ML-hybrid DFT (HSE06) predicts that rhombohedral FeMn₂IrO₆ in No. 146 has a ΔH_f of -1.52 eV atom⁻¹.

ML-r2SCAN+D3 gives amorphous Al₉As₂₅Sb₂₆Te₇S₃₃ (remark: a learned potential made the glass) a predicted bandgap energy with band tails omitted of 1.41 eV.

ML-DFT (r2SCAN) gives orthorhombic Rh₂PtSi in No. 51 a bulk modulus K of 252 GPa.

ML-r2SCAN with HSE06's shift gives amorphous Si₀.₅₃Ga₀.₄₇O₁.₂₆₂N₀.₃₃₅ (remark: a learned potential made the glass; this method failed a lab check) a predicted Tauc gap energy E_T of 4.32 eV.

ML-r2SCAN+rVV10 gives cubic Tl₆MgBr₈ in No. 225 (at 300 K) a lattice thermal conductivity without isotope scattering of 0.35 W/m·K.

ML-r2SCAN+rVV10 predicts that triclinic CuHg₂BS₄ in No. 2 (at 300 K) has a lattice thermal conductivity without isotope scattering of 0.65 W/m·K.

ML-r2SCAN+rVV10 gives C9H11BrO4S in P21 a m_h* of 8.1 m_e.

ML-r2SCAN and r2SCAN+rVV10 predicts that triclinic C₂₈H₁₆N₄O₂S₂ in No. 2 has a static k value of 4.42.

ML-r2SCAN with hybrid band edges predicts that a Ta₀.₆Si₀.₄O₂.₃/single-layer WS₂ gate stack (remark: a learned potential made the glass; this method failed a lab check) has a conduction-edge offset (barrier for electrons) of 0.87 eV.

ML-r2SCAN+rVV10 gives Tl(0001) on ZrN(001) (rock salt structure) (remark: this method failed a lab check) a work of interfacial separation per unit area of 1.17 J/m^2.

ML-r2SCAN+rVV10 with HSE06 band edges predicts that Ni(001) on rock salt-type NaF(110) has an electron Schottky barrier of 3.16 eV.

ML-r2SCAN+U predicts that rhombohedral Fe₂₀TiO₃₂ in No. 155 has a m_h* of 2.74 m_e.

ML-hybrid DFT (HSE06) gives monoclinic Rh₃IrAl₄ in No. 12 a predicted band gap E_g of 0.00 eV.

ML-r2SCAN+U and HSE06 gives rhombohedral ScFeO₃ in No. 148 an ion-clamped dielectric constant of 4.81.

ML-HSE06+D3 predicts that V_S⁰ in orthorhombic TmGaS₃ in No. 40 (S-rich) has a defect formation enthalpy ΔH_f of 2.97 eV.

ML-r2SCAN+rVV10 gives amorphous Hf73Mo27 oxide (remark: a learned potential made the glass) a mass density (ρ) of 7.99 g cm⁻³.